Estimates, from a fitted model

For each compound: ML-estimated band gap E_g [eV]; ML-estimated volume per atom [Å^3]; ML-estimated compression modulus [GPa]
MgFBiS2 is 1.3, 19.57, 59
Na3TiS3 is 1.7, 22.0, 29.4
Zn0.75Ba0.25Cr2Te4 is 0.47, 26.6, 53
Al0.92In0.08N is 5.1, 10.82, 197
Bi1.5P0.5Se3 is 0.75, 27.1, 38.4
Sr3Dy2Ta4Se16 is 1.0, 25.7, 45.2
Ba3F3BiS3 is 1.9, 24.0, 47.1
HfO1.75Te0.25 is 2.7, 13.85, 153
In2Ba0.15Hg0.85Se4 is 1.5, 28.4, 31.9
Cs2HfSc2SnS7 is 1.8, 26.1, 42.5
AgHg2ScSe4 is 1.0, 25.9, 47.1
Rb2TeI2Br4 is 1.7, 37.9, 14.7
La3GdI3Br9 is 4.2, 33.4, 28.0
CdHgSF is 2.4, 19.50, 46.6
triclinic Ho6Si4S17 (P-1, #2) is 2.9, 21.7, 60
In0.8Ga0.2As0.87P0.13 is 0.70, 26.5, 63